Learned estimates of DFT results for materials that may not exist:

[ML-DFT (r2SCAN)] Ga₂Ge₃In(011) surface (space group Amm2, No. 38): surface energy γ = 0.75 J/m²
[ML-DFT (r2SCAN)] NiScYZn(111) surface (space group F4̄3m, No. 216): surface energy γ = 1.32 J/m²
[ML-DFT (r2SCAN)] Al₄Pd₃Te(112̄0) surface (space group R3m, No. 160): surface energy γ = 0.90 J/m²
[ML-r2SCAN+rVV10] Ba₃OSe₂(011̄4) surface (space group P3m1, No. 156): surface energy γ = 0.50 J/m²
[ML-DFT (r2SCAN)] AgTeTl(101̄1) surface (space group R3̄, No. 148): surface energy γ = 0.21 J/m²
[ML-DFT (r2SCAN)] B₁₅Cu₁₆NbSe₃₂(101) surface (space group I4̄, No. 82): surface energy γ = 0.35 J/m²
[ML-DFT (r2SCAN)] CScTa(100) surface (space group Pmmn, No. 59): surface energy γ = 1.77 J/m²
[ML-DFT (r2SCAN)] Y2AlSi3 (space group Pmma), (110) surface: surface energy γ = 1.03 J/m²
[ML-r2SCAN+rVV10] AcGaIn(202̄3) surface (space group P6₃mc, No. 186): surface energy γ = 1.09 J/m²
[ML-DFT (r2SCAN)] CsGaH4 (space group P42/nmc), (210) surface: surface energy γ = 0.11 J/m²
[ML-r2SCAN+U] ZnSO4 (space group Cmcm), (011) surface: surface energy γ = 0.49 J/m²
[ML-DFT (r2SCAN)] Ni₃Pt₄Zn(001) surface (space group I4/mmm, No. 139): surface energy γ = 2.01 J/m²